Compound; Symmetry; Theory; Result
Li2CrSi4O10; P-1, triclinic; ML-r2SCAN+U; bulk modulus 52 GPa
OsSeS; P6_3/mmc, hexagonal; ML-HSE06+D3; electronic permittivity 14.0